Task: estimate the ML-HSE06 with spin–orbit coupling result for the Si₀.₅₉₃₇₅Ge₀.₂₈₁₂₅Sn₀.₁₂₅/Al₀.₈₁₂₅In₀.₁₈₇₅As₀.₁₈₇₅P₀.₈₁₂₅ heterojunction on a (110) GaAs substrate (remark: this method failed a lab check).
Answer: conduction band step from Si₀.₅₉₃₇₅Ge₀.₂₈₁₂₅Sn₀.₁₂₅ to Al₀.₈₁₂₅In₀.₁₈₇₅As₀.₁₈₇₅P₀.₈₁₂₅ 0.2 eV